# Predictions of a model fitted to DFT for materials that may not exist (not calculations)

ML-r2SCAN shifted to the HSE06 gap run on Rb3PtF5 (space group Pbam, No. 55) finished: birefringence value (Δn) at λ = 589 nm = 0.0208